Surrogate-model predictions

crystal; theory; remark; work of separation [J/m²]
Fe(110)/CaNb2O4(100) interface; ML-predicted r2SCAN+rVV10; this method failed a lab check: work of separation; 2
NbAs2(001)/cubic CdSe(110) interface; ML-predicted r2SCAN+rVV10; this method failed a lab check: work of separation; 1.27
interface between Pt3Sn(111) and rutile-structured GeO2(101); ML-predicted r2SCAN+rVV10; this method failed a lab check: a work of adhesion's change between two substrates; 1.37
interface between Au(111) and BaO-terminated BaSnO3(001); ML-predicted r2SCAN+rVV10; this method failed a lab check: a work of adhesion's change between two substrates; 0.58
Hf5Al3N(10-10)/ZrMo2O8(001) interface; ML-predicted r2SCAN+rVV10; this method failed a lab check: work of separation; 2.68
Cu3Au(111)/Ti3AlC2(0001) interface; ML-predicted r2SCAN+rVV10; -; 4.04
KN3(112)/SiSe2(010) interface; ML-predicted r2SCAN+rVV10; -; 0.18
MgPd(110)/PtTe(0001) interface; ML-predicted r2SCAN+rVV10; -; 1.29
P6/mmm ZrB2(10-11) on P63/mmc Co(0001); ML-predicted r2SCAN+rVV10; -; 4.1
Hf3Ge2(100)/WC(10-11) interface; ML-predicted r2SCAN+rVV10; -; 4.2
P213 PdGa(100) on I4/mcm Ta2Ni(101); ML-predicted r2SCAN+rVV10; -; 3.83
Pt3Ge(112)/TaB(001) interface; ML-predicted r2SCAN+rVV10; -; 4.89
Pm-3m VTc(110) on Pm-3m NdZn(100); ML-predicted r2SCAN+rVV10; -; 3.39
AlB2(0001)/AgAlS2(103) interface; ML-predicted r2SCAN+rVV10; this method failed a lab check: work of separation; 1.05
FeNi3(111)/CaCO3(0001) interface; ML-predicted r2SCAN+rVV10; this method failed a lab check: work of separation; 0.88
HoMg(110)/LuRh2(110) interface; ML-predicted r2SCAN+rVV10; -; 3.51